* BaSb2S4 in Cc, at 300 K: ML-r2SCAN+rVV10 isotopically pure lattice thermal conductivity 0.66 W/(m K)
* triclinic Mg2Mn4ZnCu2Sn3O12 in P-1, evaluated at temperature T = 300 K: ML-DFT (r2SCAN) isotopically pure lattice thermal conductivity 3.9 W/(m K)